ordered Mg0.8Cd0.2S (space group I-4) by ML-r2SCAN+rVV10 => effective mass of holes 1.72 mₑ